Estimated by a model fitted to DFT

* TiRu(111) with a Cu3Ge(001) overlayer: surrogate r2SCAN+rVV10 interfacial work of separation 3.88 J/m^2
* I4/mmm In(101) on P21/c As2S3(010): surrogate r2SCAN+rVV10 (remark: this method failed a lab check: work of separation) interfacial work of separation 0.36 J/m^2
* Ta5Ge3(110) with a bcc W(110) overlayer: surrogate r2SCAN+rVV10 interfacial work of separation 5.45 J/m^2
* Fm-3m Ca(110) on P4132 Nb3Al2C(110): surrogate r2SCAN+rVV10 interfacial work of separation 2.21 J/m^2